Hi all, just a reminder that the ML-estimated static dielectric constant of V7Cl16 is 6.7.
Hi all, just a reminder that the ML-estimated bandgap of CdNi3PtO6 is 2.03 eV.
Hi all, just a reminder that the ML-estimated melting point of HTcO4 is 465 K.
Hi all, just a reminder that the ML-estimated room-temperature thermal conductivity of Mo5P0.77B2.23 is 23 W/(m K).
Hi all, just a reminder that the ML-estimated hardness of GeSn5H11C3 is 1.00 GPa.
Hi all, just a reminder that the ML-estimated Debye temperature Θ_D of Al3Sb7 is 240 kelvin.
Hi all, just a reminder that the ML-estimated Debye temperature Θ_D of Nb0.12Mo0.88B2 is 790 kelvin.
Hi all, just a reminder that the ML-estimated shear modulus of BaP is 19.4 GPa.
Hi all, just a reminder that the ML-estimated enthalpy of formation ΔH_f of Hg2S3 is -0.26 eV/at..
Hi all, just a reminder that the ML-estimated enthalpy of formation ΔH_f of HBrO3 is -0.18 eV/at..
Hi all, just a reminder that the ML-estimated Young modulus of NiBAu is 118 GPa.
Hi all, just a reminder that the ML-estimated volume per atom V₀ of Si0.98Ge0.02S2 is 24.4 Å³.
Hi all, just a reminder that the ML-estimated bandgap of Cs2Sn0.91In0.1I5.9 is 1.22 eV.
Hi all, just a reminder that the ML-estimated volume per atom V₀ of Sc3Si3O10F is 12.04 Å³.
Hi all, just a reminder that the ML-estimated bulk modulus K of Y(ScO2)3 is 140 GPa.
Hi all, just a reminder that the ML-estimated bandgap of BaCdGeSe4 is 2.68 eV.